BaGa₂AlGe (Imm2) by ML-DFT (r2SCAN) → free-carrier plasma frequency 4.37 eV
Au3Ni8In (P3m1) by ML-DFT (r2SCAN) → free-carrier plasma frequency 4.09 eV
Pa₆Nb₉Re₆Sb₆P₈ (P4mm) by ML-DFT (r2SCAN) → free-carrier plasma frequency 2.17 eV
Nb₅WOs₂ (P4̄m2) by ML-DFT (r2SCAN) → free-carrier plasma frequency 4.68 eV
Co₇NiAg₂Ir₆ (P4/mmm) by ML-DFT (r2SCAN) → free-carrier plasma frequency 4.79 eV
BaCaBeZnGe₂ (Cmc2₁) by ML-DFT (r2SCAN) → free-carrier plasma frequency 1.23 eV
Fe₄IrGa (P4/mmm) by ML-DFT (r2SCAN) → free-carrier plasma frequency 4.76 eV
Sc₄AgSb₂S₄ (P3̄m1) by ML-DFT (r2SCAN) → free-carrier plasma frequency 3.18 eV